lithium orthotantalate (I-43m, no. 217) was studied in ML-r²SCAN+U, where its electron effective mass m* equals 1.86 mₑ.